Machine-learning estimates for materials that may not exist

crystal & symmetry & system & theory & remark & result \\
\hline
platinum & P6/mmm, hexagonal & Zn at infinite dilution & ML-DFT-r2SCAN & - & heat of solution ΔH_sol from the pure element -1.50 eV \\
Ni₂GeF₈ & C2/m, monoclinic & - & ML-DFT-HSE06 & - & optical permittivity ε_opt 2.30 \\
MgHgCd2Te4 & I-42m & Au on Cd's site, in the growth that favours it most & ML-r2SCAN+rVV10 with HSE06 band edges & further charges may be stable & formation energy with the Fermi level at midgap 0.73 eV \\
Al₀.₄₃₇₅Ga₀.₅₆₂₅As₀.₅P₀.₅–ZnSeTe (Te fraction 0.25) heterointerface (substrate: AlP(110)) & - & - & ML-HSE06+SOC & this method failed a lab check & conduction-band offset (ZnSe₀.₇₅Te₀.₂₅ minus Al₀.₄₃₇₅Ga₀.₅₆₂₅As₀.₅P₀.₅) 0.01 eV \\
GaSb/In0.1875Al0.8125As0.1875Sb0.8125 on GaSb(001) & - & - & ML-HSE06+SOC & this method failed a lab check & conduction-band offset (In₀.₁₈₇₅Al₀.₈₁₂₅As₀.₁₈₇₅Sb₀.₈₁₂₅ minus GaSb) 0.43 eV \\
NaLiBr₂(010) & Cmcm, orthorhombic & - & ML-r2SCAN+rVV10 & - & specific surface energy 0.24 J m-2 \\
WI2Cl2 & P1 & - & ML-HSE06+D3 & - & formation enthalpy -0.60 eV atom⁻¹ \\
amorphous Te₅₆Se₄₁Ge₃ & - & - & ML-r2SCAN+rVV10 & a learned potential made the glass & E_form 0.08 eV atom⁻¹ \\
ZrRh₃(111) grown on Mo₃Te₄(101̄1) & - & - & ML-r2SCAN+rVV10 & this method failed a lab check & W_sep 2.14 J m-2 \\
SrC₂O₂F₂ & R3̄c, rhombohedral & - & ML-DFT-r2SCAN & - & εs 5.35 \\
CaAg(010) on a Ca₄Bi₂O(001) substrate & - & - & ML-r2SCAN+rVV10 with HSE06 band edges & this method failed a lab check & n-SBH 0.18 eV \\
amorphous La₂O₃–SiO₂–Al₂O₃ (30.6 mol% La₂O₃, 50.7 mol% SiO₂, 18.7 mol% Al₂O₃) & - & - & ML-r2SCAN+rVV10 & a learned potential made the glass & density (d) 4.43 g/cm^3 \\
Li3Pt2AlO6 & C2/m & - & ML-DFT-HSE06 & - & predicted band-gap energy 2.46 eV \\
amorphous Zr48Y36Ta16 oxide & - & - & ML-r2SCAN+rVV10 & a learned potential made the glass & E_form -3.65 eV atom⁻¹ \\
Ra₃Ti₂O₇ & I4/mmm, tetragonal & diffusion of interstitial Ra, ion charge: 2, path: the easiest & ML-HSE06 on a learned potential's paths & - & activation energy for migration 0.73 eV \\
niobium trialuminide contact to germanium(111) & - & - & ML-DFT-r2SCAN & - & γ_int 1.25 J m-2 \\
barium antimonate (112̄0) with a calcium zirconate (100) overlayer & - & - & ML-r2SCAN+rVV10 with HSE06 band edges & - & valence-band offset (CaZrO₃ minus BaSb₂O₆) 0.78 eV \\
Fe₂Co₂BiSbO₁₀ & R3̄m, rhombohedral & - & ML-r2SCAN+U & - & bulk modulus B0 178 GPa \\
BaMg₂PbS₄ & P2₁, monoclinic & - & ML-DFT-HSE06 & - & predicted band-gap energy 3.07 eV \\
RbTbP₄O₁₂ & P2₁/c, monoclinic & - & ML-DFT-r2SCAN & - & optical permittivity ε_opt 2.57 \\
niobium(110)/1L-GeS & - & - & ML-r2SCAN+rVV10 with HSE06 band edges & this method failed a lab check & n-SBH 1.14 eV \\
amorphous Si75Ti25 oxynitride with 73% N & - & - & ML-r2SCAN+rVV10 & a learned potential made the glass & elastic modulus (E) 182 GPa \\
CaBi₂S₄(011) & Cccm, orthorhombic & - & ML-DFT-r2SCAN & - & ionization energy 5.71 eV \\
ReBO₄(001) & I4₁/amd, tetragonal & - & ML-DFT-r2SCAN & - & specific surface energy 1.01 J m-2 \\
Sb2Si2O7 & C2/m & (20-1) surface, from the bulk band edges & ML-DFT-HSE06 & - & ionization energy 6.58 eV \\
Cd₂SnGeN₄ & I4̄, tetragonal & Cd_N center & ML-DFT-HSE06 & further charges may be stable & charge-state transition level (+/0) referenced to the VBM 1.24 eV \\
amorphous Lu66Ta20Si14 oxynitride with 22% N & - & - & ML-r2SCAN+rVV10 & a learned potential made the glass & E_form -3.07 eV atom⁻¹ \\
Si₀.₆₈₇₅Ge₀.₂₈₁₂₅Sn₀.₀₃₁₂₅–InAlAs (In fraction 0.5625) heterointerface (substrate: Ge(110)) & - & - & ML-HSE06+SOC & this method failed a lab check & conduction-band offset (In₀.₅₆₂₅Al₀.₄₃₇₅As minus Si₀.₆₈₇₅Ge₀.₂₈₁₂₅Sn₀.₀₃₁₂₅) 0.16 eV \\
amorphous Te₅₄Ge₂₂As₁₃Sb₁₁ & - & - & ML-r2SCAN with HSE06's shift & a learned potential made the glass; this method failed a lab check & predicted band gap energy by the Tauc method 0.60 eV \\
Sc₁₀Co₃Te₁₆Se & P1, triclinic & - & ML-DFT-r2SCAN & - & formation enthalpy -1.18 eV atom⁻¹ \\
YScAl6 & Pmm2 & - & ML-DFT-HSE06 & - & predicted band-gap energy 0.00 eV \\
hexagonal molybdenum ditelluride (0001) with a copper gallium diselenide (110) overlayer & - & - & ML-r2SCAN+rVV10 with HSE06 band edges & - & valence-band offset (CuGaSe₂ minus MoTe₂) -0.34 eV \\